Estimates, from a fitted model

# ML-estimated Vickers hardness H_V [GPa]; ML-estimated mean atomic volume [Å³ per atom]; ML-estimated melting point [K]; ML-estimated thermal conductivity [W/m·K]
CsHoCuS₃, 2.19 24.8 1390 1.00
SO, 1.62 19.49 289 4.33
YSi2NiRu, 8.3 15.50 1931 23.9
Ca₄MgMn₂SiAs₆, 4.25 22.8 1462 1.66
Tm₀.₃₈₄Tb₀.₅₇₆Te, 1.84 28.8 2016 8.6
Nd₀.₆Ho₀.₄N, 12.1 15.83 2510 3.82
NiSnSr, 3.34 24.7 1258 8.8
Mn4Co2O, 6.3 12.02 1474 10.6
CsLaO₂, 3.66 21.2 1919 1.94
In2NiO4, 8.3 12.01 2030 7.1
Ba₂ErTaO₆, 8.4 14.96 2861 3.26
AgEuLaS₃, 1.80 24.1 1557 1.15
Ti₂.₉₈₈Sn₀.₉₉₆Fe₀.₀₁₆Ni₀.₀₀₄ (Pm3̄n), 6.6 17.89 1702 6.3
NbN0.97O0.03, 18.6 10.54 2744 55
NdNbTe₄, 2.06 29.4 1484 1.24
SiMo₂, 12.4 14.34 2438 19.6